Neural-network predictions:

When Mo2 S6 W1 (#187) is calculated with ML-HSE, the high-frequency dielectric constant ε_∞ is 10. We ran ML-r2SCAN+rVV10 with HSE06 band edges on the orthorhombic LiC(011)/triclinic HfZrO₄(001) [baddeleyite (001)] heterojunction and found that its valence band offset E_v(film) − E_v(substrate) is 0.5 eV. When the (101) surface of NdGdO3 (Pnma) (from the bulk band edges) is calculated with ML-r²SCAN (remark: 4f levels left out), the VBM depth below vacuum is 4.8 eV. We ran ML-r2SCAN+rVV10 on amorphous In62Te38 (remark: a learned potential made the glass) and found that its per-atom formation energy is -0.2 eV per atom. We ran ML-r²SCAN on the (0 1 0) surface of O2 Pd1 Ra1 (#63) and found that its VBM depth below vacuum is 2.2 eV. When V(110) on a Mo-terminated Mo₂B(001) substrate is calculated with ML-r2SCAN+rVV10 (remark: this method failed a lab check), the separation work is 5.5 J/m^2. When Ag1 Ni1 P2 Y1 (#129) is calculated with ML-HSE, the estimated energy gap is 0.0 eV. We ran ML-r2SCAN+rVV10 on C49 ZrSi₂(021)/orthorhombic ScSi(111) (remark: this method failed a lab check) and found that its ideal work of separation (W_sep) is 2.3 J/m^2. We ran ML-r2SCAN+rVV10 on the (30-1) surface of InAl7Sb8 (C2) and found that its VBM depth below vacuum is 5.1 eV. We ran ML-r²SCAN on largely disordered HfNi on amorphous Al2O3 (remark: a learned potential made the glass; this method failed a lab check) and found that its Φ_m,eff is 3.7 eV. When a pair of Pd_In and In_Pd antisite defects in In4 Pd2 Y3 (#174) (charge: 0) is calculated with ML-r²SCAN, the energy required to interchange two atoms on nearby lattice sites is 1.1 eV. When Ta3B4 on H-terminated diamond(111) is calculated with ML-r²SCAN, the γ_int is 1.8 J/m^2. When the (0 0 1) surface of Al13 Ga4 In13 Pt4 (#12) is calculated with ML-r²SCAN, the surface energy σ is 0.6 J/m^2. When a B vacancy defect in B2 Ba1 S4 (#14) (in the growth that favours it most) is calculated with ML-r2SCAN with HSE06 band edges (remark: further charges may be stable), the formation energy ΔE_f with the Fermi level at the center of the bandgap is 0.7 eV. We ran ML-HSE on ScPdNiIn (F-43m) and found that its estimated energy gap is 0.0 eV. When BiYO₃/BaₓSr₁₋ₓTiO₃ (x = 0.5) on Ba₀.₅Ca₀.₅HfO₃(001) is calculated with an ML model of a dielectric-dependent hybrid + spin-orbit coupling (remark: this method failed a lab check), the valence band offset E_v(first layer) − E_v(second layer) is 0.5 eV. When F7 Hf1 Ni1 (#19) is calculated with ML-r²SCAN, the estimated energy gap is 0.8 eV. When 1L-BiOI contacted by PdBi₂ is calculated with ML-r2SCAN+rVV10, the work of separation without relaxation is 0.3 J/m^2. We ran ML-r2SCAN+rVV10 with HSE06 band edges on 1L-WSSe (S side down) contacted by Ni(100) (remark: this method failed a lab check) and found that its φ_Bn is 0.7 eV. When a-Si₁₇Te₅₉Se₂₄ is calculated with ML-r2SCAN+D3 (remark: a learned potential made the glass), the estimated energy gap excluding band tails is 1.2 eV. We ran ML-r2SCAN+rVV10 with HSE06 band edges on the fluorite CaF₂(110)/cubic ZnGa₂O₄(100) heterojunction and found that its valence band offset E_v(film) − E_v(substrate) is -1.7 eV. We ran ML-HSE on C7 Hf7 N1 Ta8 Y1 (#2) and found that its estimated energy gap is 0.0 eV. When BaPdPtSb2 (Pc) is calculated with ML-r2SCAN+rVV10, the free-carrier plasma frequency is 4.0 eV. We ran ML-r²SCAN on C1 Sc3 Se2 (#164) and found that its shear elastic modulus is 75 GPa. When Sr2CaTe3 (Immm) is calculated with ML-HSE, the estimated energy gap is 2.4 eV. We ran ML-r²SCAN on Er3Si5 on O-terminated diamond(110) and found that its γ_int is -3.5 J/m^2. When the (10-3) surface of Sc16As6Rh2S5 (P21/m) is calculated with ML-r²SCAN, the work function φ is 3.4 eV. We ran ML-HSE06+D3 on Ba1 Br1 Hg2 I10 Na5 (#166) and found that its formation energy is -1.1 eV per atom. We ran ML-PBEsol + spin-orbit coupling on BeSbS (P213) and found that its resistivity ρ at 300 K is 45 μΩ·cm. We ran an ML model of a dielectric-dependent hybrid + spin-orbit coupling on SrₓCa₁₋ₓTiO₃ (x = 0.5)/AgNbO₃ on KNbO₃(001) (remark: this method failed a lab check) and found that its valence band offset E_v(first layer) − E_v(second layer) is -0.6 eV. We ran ML-r2SCAN+rVV10 with HSE06 band edges on an In-on-Zn substitution in Mg1 Se2 Zn1 (#115) (in the growth that favours it most) (remark: further charges may be stable) and found that its formation energy ΔE_f with the Fermi level at the center of the bandgap is -0.1 eV. We ran ML-r²SCAN on Ru at infinite dilution in fcc Au and found that its heat of solution ΔH_sol from the pure element is 1.4 eV.